Estimates, from a fitted model

# ML-estimated total thermal conductivity [W/mK]; ML-estimated volume per atom [Å³]
EuKTe2: 1.57, 36.5
KAsS2: 1.51, 27.6
Ni0.1Cu0.9Co2S4: 5.3, 15.20
Ag8GeO6: 0.96, 15.07
NiPrAs: 7.7, 19.72
Mo3Se4Cl: 2.90, 20.6
CF3: 2.67, 13.19
K2Na0.8Ag0.2As3Se6: 0.72, 28.5